At the ML-DFT-HSE06 level, LaCuMgS3 (P21/m) shows an estimated band-gap energy of 1.65 eV.